A fitted model's guesses for possibly hypothetical materials (not calculations)

In0.9375Ga0.0625As/AlSb on ZnTe(001)
functional: ML-HSE06 with spin–orbit coupling
remark: this method failed a lab check
electron barrier from In0.9375Ga0.0625As into AlSb: 1.37 eV

In0.6875Ga0.3125As/Al0.75Ga0.25As on In0.5625Al0.4375P(001)
functional: ML-HSE06 with spin–orbit coupling
remark: this method failed a lab check
electron barrier from In0.6875Ga0.3125As into Al0.75Ga0.25As: 0.80 eV

ZnCdSe (Zn fraction 0.5)–In0.1875Al0.8125As0.6875Sb0.3125 heterointerface, pseudomorphic on In0.625Al0.375As(001)
functional: ML-HSE06 with spin–orbit coupling
remark: this method failed a lab check
electron barrier from Zn0.5Cd0.5Se into In0.1875Al0.8125As0.6875Sb0.3125: 0.80 eV

Ge–SiGe (Ge fraction 0.6875) heterointerface, pseudomorphic on Si0.15625Ge0.84375(001)
functional: ML-HSE06 with spin–orbit coupling
remark: this method failed a lab check
electron barrier from Ge into Si0.3125Ge0.6875: -0.12 eV

GaSb/Al0.0625Ga0.9375Sb on InP(001)
functional: ML-HSE06 with spin–orbit coupling
remark: this method failed a lab check
electron barrier from GaSb into Al0.0625Ga0.9375Sb: -0.01 eV

Hg0.6875Mg0.3125Se/In0.25Al0.75As0.1875Sb0.8125 on GaAs(001)
functional: ML-HSE06 with spin–orbit coupling
remark: this method failed a lab check
electron barrier from Hg0.6875Mg0.3125Se into In0.25Al0.75As0.1875Sb0.8125: 1.00 eV

Si0.5Ge0.5/Si0.9375Sn0.0625 on GaP0.625Sb0.375(001)
functional: ML-HSE06 with spin–orbit coupling
remark: this method failed a lab check
electron barrier from Si0.5Ge0.5 into Si0.9375Sn0.0625: -0.26 eV

In0.25Ga0.75As/In0.3125Ga0.6875As0.1875P0.8125 on InP(110)
functional: ML-HSE06 with spin–orbit coupling
remark: this method failed a lab check
electron barrier from In0.25Ga0.75As into In0.3125Ga0.6875As0.1875P0.8125: 0.26 eV

Hg0.6875Mg0.3125Te/Hg0.625Zn0.375Te on CdSe0.5625Te0.4375(110)
functional: ML-HSE06 with spin–orbit coupling
remark: this method failed a lab check
electron barrier from Hg0.6875Mg0.3125Te into Hg0.625Zn0.375Te: -0.10 eV

AlAsSb (Sb fraction 0.5)–In0.5625Ga0.4375As0.8125P0.1875 heterointerface, pseudomorphic on InP(001)
functional: ML-HSE06 with spin–orbit coupling
remark: this method failed a lab check
electron barrier from AlAs0.5Sb0.5 into In0.5625Ga0.4375As0.8125P0.1875: -0.81 eV

Zn0.3125Cd0.125Mg0.5625S0.4375Se0.5625–Al0.5625Ga0.4375P0.4375Sb0.5625 heterointerface, pseudomorphic on GaSb(001)
functional: ML-HSE06 with spin–orbit coupling
remark: this method failed a lab check
electron barrier from Zn0.3125Cd0.125Mg0.5625S0.4375Se0.5625 into Al0.5625Ga0.4375P0.4375Sb0.5625: 0.05 eV

In0.5Al0.125Ga0.375As–GaAs heterointerface, pseudomorphic on GaAs(001)
functional: ML-HSE06 with spin–orbit coupling
remark: this method failed a lab check
electron barrier from In0.5Al0.125Ga0.375As into GaAs: 0.26 eV

InGaAs (In fraction 0.6875)–InGaP (In fraction 0.625) heterointerface, pseudomorphic on InP(001)
functional: ML-HSE06 with spin–orbit coupling
remark: this method failed a lab check
electron barrier from In0.6875Ga0.3125As into In0.625Ga0.375P: 0.52 eV

AlSb–Al0.5625Ga0.4375As0.625Sb0.375 heterointerface, pseudomorphic on In0.875Al0.125As(001)
functional: ML-HSE06 with spin–orbit coupling
remark: this method failed a lab check
electron barrier from AlSb into Al0.5625Ga0.4375As0.625Sb0.375: -0.28 eV

Hg0.4375Cd0.5625Se0.8125Te0.1875/In0.3125Al0.6875As0.4375Sb0.5625 on GaSb(001)
functional: ML-HSE06 with spin–orbit coupling
remark: this method failed a lab check
electron barrier from Hg0.4375Cd0.5625Se0.8125Te0.1875 into In0.3125Al0.6875As0.4375Sb0.5625: 1.25 eV

In0.8125Al0.1875As0.8125Sb0.1875/In0.875Ga0.125As0.875Sb0.125 on InP0.5625Sb0.4375(001)
functional: ML-HSE06 with spin–orbit coupling
remark: this method failed a lab check
electron barrier from In0.8125Al0.1875As0.8125Sb0.1875 into In0.875Ga0.125As0.875Sb0.125: -0.26 eV

InGaAs (In fraction 0.1875)–AlAsSb (Sb fraction 0.6875) heterointerface, pseudomorphic on InP(001)
functional: ML-HSE06 with spin–orbit coupling
remark: this method failed a lab check
electron barrier from In0.1875Ga0.8125As into AlAs0.3125Sb0.6875: 0.78 eV

In0.5625Ga0.4375P0.375Sb0.625–In0.375Al0.625As0.75Sb0.25 heterointerface, pseudomorphic on GaSb(001)
functional: ML-HSE06 with spin–orbit coupling
remark: this method failed a lab check
electron barrier from In0.5625Ga0.4375P0.375Sb0.625 into In0.375Al0.625As0.75Sb0.25: 0.24 eV

AlSb–InAsP (P fraction 0.75) heterointerface, pseudomorphic on GaSb(001)
functional: ML-HSE06 with spin–orbit coupling
remark: this method failed a lab check
electron barrier from AlSb into InAs0.25P0.75: -1.08 eV

MgZnO (Mg fraction 0.1875)–GaN heterointerface, pseudomorphic on Al0.5Ga0.5N(0001)
functional: ML-HSE06 with spin–orbit coupling
remark: this method failed a lab check
electron barrier from Mg0.1875Zn0.8125O into GaN: 0.12 eV

In0.25Al0.3125Ga0.4375N/In0.25Al0.5625Ga0.1875N on GaN(0001)
functional: ML-HSE06 with spin–orbit coupling
remark: this method failed a lab check
electron barrier from In0.25Al0.3125Ga0.4375N into In0.25Al0.5625Ga0.1875N: 0.24 eV

Zn0.25Mg0.75S0.4375Te0.5625–AlSb heterointerface, pseudomorphic on GaSb(110)
functional: ML-HSE06 with spin–orbit coupling
remark: this method failed a lab check
electron barrier from Zn0.25Mg0.75S0.4375Te0.5625 into AlSb: 0.35 eV

In0.375Al0.4375Ga0.1875As–InAlAs (In fraction 0.6875) heterointerface, pseudomorphic on InP(001)
functional: ML-HSE06 with spin–orbit coupling
remark: this method failed a lab check
electron barrier from In0.375Al0.4375Ga0.1875As into In0.6875Al0.3125As: -0.20 eV

CdMgSe (Cd fraction 0.3125)–InAlAs (In fraction 0.125) heterointerface, pseudomorphic on In0.375Al0.625As(001)
functional: ML-HSE06 with spin–orbit coupling
remark: this method failed a lab check
electron barrier from Cd0.3125Mg0.6875Se into In0.125Al0.875As: 0.25 eV

Al0.1875Ga0.8125As0.6875Sb0.3125/In0.5Ga0.5As on GaSb(110)
functional: ML-HSE06 with spin–orbit coupling
remark: this method failed a lab check
electron barrier from Al0.1875Ga0.8125As0.6875Sb0.3125 into In0.5Ga0.5As: -0.36 eV

InAlP (In fraction 0.375)–AlSb heterointerface, pseudomorphic on InP(001)
functional: ML-HSE06 with spin–orbit coupling
remark: this method failed a lab check
electron barrier from In0.375Al0.625P into AlSb: 0.36 eV

Si–SiGe (Ge fraction 0.90625) heterointerface, pseudomorphic on Si0.75Ge0.25(110)
functional: ML-HSE06 with spin–orbit coupling
remark: this method failed a lab check
electron barrier from Si into Si0.09375Ge0.90625: 0.32 eV

In0.3125Al0.4375Ga0.25As–GaPSb (Sb fraction 0.125) heterointerface, pseudomorphic on GaAs(001)
functional: ML-HSE06 with spin–orbit coupling
remark: this method failed a lab check
electron barrier from In0.3125Al0.4375Ga0.25As into GaP0.875Sb0.125: 0.00 eV

Al0.0625Ga0.9375As0.1875Sb0.8125–In0.625Ga0.375As0.8125Sb0.1875 heterointerface, pseudomorphic on InP(001)
functional: ML-HSE06 with spin–orbit coupling
remark: this method failed a lab check
electron barrier from Al0.0625Ga0.9375As0.1875Sb0.8125 into In0.625Ga0.375As0.8125Sb0.1875: -0.76 eV

Ge–InP heterointerface, pseudomorphic on GaAs(001)
functional: ML-HSE06 with spin–orbit coupling
remark: this method failed a lab check
electron barrier from Ge into InP: -0.08 eV

GaSb–InAlSb (In fraction 0.4375) heterointerface, pseudomorphic on In0.6875Al0.3125Sb(110)
functional: ML-HSE06 with spin–orbit coupling
remark: this method failed a lab check
electron barrier from GaSb into In0.4375Al0.5625Sb: 0.71 eV

InAlAs (In fraction 0.5625)–In0.5Ga0.5As0.8125P0.0625Sb0.125 heterointerface, pseudomorphic on AlAs(001)
functional: ML-HSE06 with spin–orbit coupling
remark: this method failed a lab check
electron barrier from In0.5625Al0.4375As into In0.5Ga0.5As0.8125P0.0625Sb0.125: -0.36 eV